Estimates, from a fitted model

# ML-estimated highest zone-centre phonon frequency [meV]; ML-estimated thermal conductivity λ [W m⁻¹ K⁻¹]; ML-estimated volume per atom [Å³]; ML-estimated polycrystalline Young's modulus [GPa]
Sn2Pr2Se7, 27.7 0.72 26.0 62
P0.9Si0.1, 76.3 6.4 20.4 61
AgB2O5, 174 9.0 12.38 52
BaH2CClO3, 388 1.56 13.59 40.5
P0.94Sb0.06, 62.2 7.4 20.7 55
LiBr0.1Cl0.9, 29.1 2.04 17.66 48.9
GdNaRb2Cl6, 32.9 0.97 29.9 27.0
LaFe4Co6O15, 84.0 6.2 10.05 204
ZrS1.75Se0.25, 41.9 4.67 23.0 63
SmPSe3O10, 129 1.37 14.27 63
CaIr0.2Pt0.8O3, 83.0 5.1 11.46 164
Ba2CuTe2Ru2O14, 100 2.51 13.82 101
Ca0.33Mo0.04V1.96O5 (C2/m), 124 2.37 13.16 95
Ti4Cu3MgO12 (Im-3), 92.7 3.35 9.82 256
KSBrO, 131 0.97 26.1 17.9
CdCu2WO6, 107 2.18 12.09 115
Mn0.1Ba0.9Zn1.79Se3, 31.7 1.02 25.9 59
Nd0.99Ho0.01Fe3B4O12, 162 5.5 10.05 155
Pr2Ir2Se7, 28.8 1.93 22.0 98
Ni2AsHO5, 253 4.99 10.64 119
Sr2Fe0.92Ni0.08SO6, 132 2.19 12.88 93
C0.99B0.01, 172 1305 5.84 1065
TaRbSi3O9, 145 2.42 14.64 120
SrZrF6, 75.4 2.17 16.00 57
SnTl2Rb2Cs4Cl16, 41.2 0.483 32.0 14.4
LiInS2O8, 158 2.58 12.42 61
W4Cs4Rb2Te5O29, 118 1.84 15.86 123
Si1.6Ge0.4N2O (Cmc21), 135 18.4 12.17 214
RbYSeO3Br2, 101 1.05 25.0 26.3
Ge3Y4O12, 105 5.1 13.75 144
InNi2SbS6, 47.1 1.66 19.79 66
NaAlC2, 150 14.0 12.78 131